crystal & functional & remark & work of separation [J/m²] \\
\hline
double-layer CoGa$_6$N$_6$H$_4$O$_2$ & ML-r2SCAN+rVV10 & this method failed a lab check & 0.441 \\